# Approximate values from a learned model for materials that may not exist

TaPt3 on β-Ga2O3(-201) by ML-DFT (r2SCAN) → interfacial energy γ 1.4 J/m²
LaBi3O6 (space group P6/mmm), (30-31) surface, from the bulk band edges by ML-hybrid DFT (HSE06) → IP 5.3 eV
ZnAs2 (space group Pc) by ML-r²SCAN+rVV10 (remark: without LO-TO splitting) → ω_max(Γ) 277 cm^-1
ScV2Pd5 (space group P4/mmm) by ML-DFT (r2SCAN) → electrical resistivity at 300 K 31 μΩ·cm
orthorhombic perovskite-type LaInO3(100) with a CuAu(101) overlayer by ML-r²SCAN+rVV10 with HSE06 band edges → n-type SBH 1.8 eV
glassy Te47Ge36As17 by ML-r²SCAN+rVV10 (remark: a learned potential made the glass) → gravimetric density 5.3 g/cm³
(112)-oriented Ba3ZrS5 surface (space group I4/mcm), from the bulk band edges by ML-r²SCAN+rVV10 → IP 3.5 eV
Hf-terminated orthorhombic perovskite-type SrHfO3(010) with an Al3Sc(111) overlayer by ML-r²SCAN+rVV10 with HSE06 band edges → n-type SBH 1.9 eV
a-SiO2/a-HfO2 interface with Be–In oxide interlayer (cation ratio 50:50, total cation dose 3.6×10¹⁴ cm⁻²) by ML-DFT (r2SCAN) (remark: a learned potential made the glass; this method failed a lab check; the HfO2 is largely crystalline) → threshold voltage shift -0.04 V
BaS2O6 (space group P-31m) by ML-hybrid DFT (HSE06) → average electron effective mass 1.1 m₀
spinel-type MgGa2O4(001) with a NiAl(110) overlayer by ML-r²SCAN+rVV10 (remark: this method failed a lab check) → work of separation W_sep 0.9 J/m²
RbAuO2 (space group Cmcm), neutral O vacancy, O-rich by ML-DFT (r2SCAN) → energy of formation 2.1 eV
Pm-3m ScF3(100)/C2/m In2Si2O7(110) heterojunction by ML-r²SCAN+rVV10 with HSE06 band edges → hole barrier from ScF3 into In2Si2O7 -2.3 eV
Mg (space group R-3m), dilute Bi impurity by ML-r²SCAN+rVV10 → solution energy relative to the elemental solute -0.1 eV
Sc2Si4ZnAl (space group P-3m1), (01-13) surface by ML-DFT (r2SCAN) → surface energy γ 1.1 J/m²
glassy Te36S27As26Ga11 by an ML model of a learned potential → specific mass 4.6 g/cm³
CuZnW2O8 (space group P1) by ML-r²SCAN, quasi-harmonic to first order → average linear CTE at room temperature (r2SCAN) 7 ppm/K
CaInTaO5 (space group C2/c) by ML-DFT (r2SCAN) → bulk modulus 102 GPa
SrFeO3 (space group Pm-3m), (211) surface by ML-DFT (r2SCAN) → surface energy γ 1.1 J/m²
crystalline AuSr on amorphous Al2O3 by ML-DFT (r2SCAN) (remark: a learned potential made the glass; this method failed a lab check) → metal gate effective work function 3.3 eV
HfV2ON4 (space group Cmc2_1) by ML-DFT (r2SCAN) → estimated band gap 1.0 eV
CaMgMo2O8 (space group I-4m2), Ca_Mo + Mo_Ca antisite pair, charge: 0 by ML-DFT (r2SCAN) → energy cost of swapping two nearby atoms 6.0 eV
monolayer PdS2 on Td-MoTe2 by ML-r²SCAN+rVV10 → rigid work of separation 0.3 J/m²
BaHfF6 (space group R-3) by ML-DFT (r2SCAN) → formation enthalpy -3.9 eV atom⁻¹